Estimates for ideal, clean interfaces

| Crystal | Theory | Remark | Result |
|---|---|---|---|
| film of CsCl-type HoMg(100) on zircon-type TaBO4(110) | ML-r2SCAN+rVV10 | this method failed a lab check: work of separation | interface separation energy 2.34 J m-2 |
| P2/c YTaO4(010) on F-43m ZnTe(110) | ML-r2SCAN+rVV10 | - | interface separation energy 0.24 J m-2 |
| NaF(110)–Cu(001) interface | ML-r2SCAN+rVV10 | this method failed a lab check: a work of adhesion's change between two substrates | work of interfacial separation per unit area 0.57 J m-2 |
| ZnF2(100)–TiAl(101) interface | ML-r2SCAN+rVV10 | this method has passed no lab check, and failed one on pairs that react | work of interfacial separation per unit area 2.08 J m-2 |
| film of 3C-Ag(111) on cubic SrTiO3(100) | ML-r2SCAN+rVV10 | this method failed a lab check: work of separation | interface separation energy 0.94 J m-2 |
| film of cubic CaSe(100) on cubic IrP3(100) | ML-r2SCAN+rVV10 | - | interface separation energy 0.46 J m-2 |
| Fm-3m Pb(111) on R-3 CaMgC2O6(10-14) | ML-r2SCAN+rVV10 | this method failed a lab check: work of separation | interface separation energy 0.32 J m-2 |
| film of trigonal Ti3O(10-10) on hexagonal AuSn(10-10) | ML-r2SCAN+rVV10 | - | interface separation energy 2.84 J m-2 |
| P6/mmm YGa2(0001) on P63/mmc NiAs(10-10) | ML-r2SCAN+rVV10 | - | interface separation energy 3.01 J m-2 |
| film of tetragonal FePt(101) on rhombohedral RbNdS2(10-14) | ML-r2SCAN+rVV10 | this method failed a lab check: work of separation | interface separation energy 1.05 J m-2 |
| film of monoclinic TiO(20-1) on hexagonal MoSe2(0001) | ML-r2SCAN+rVV10 | this method failed a lab check: work of separation | interface separation energy 0.98 J m-2 |
| I4/mmm Ca4Bi2O(001) on Fm-3m SrCl2(110) | ML-r2SCAN+rVV10 | - | interface separation energy 0.72 J m-2 |
| Cmcm TiSi2(010) on Pm-3m BaMoO3(100) | ML-r2SCAN+rVV10 | - | interface separation energy 2.93 J m-2 |
| Tl(0001) on Si-ended CoSi(111) (FeSi structure) | ML-r2SCAN+rVV10 | this method has passed no lab check, and failed one on pairs that react | work of interfacial separation per unit area 1.75 J m-2 |
| P63/mmc Ta2AlC(0001) on Pnma GeS(100) | ML-r2SCAN+rVV10 | this method failed a lab check: work of separation | interface separation energy 2.83 J m-2 |
| film of B2 TbZn(110) on cubic Ni3Ge(110) | ML-r2SCAN+rVV10 | - | interface separation energy 4.02 J m-2 |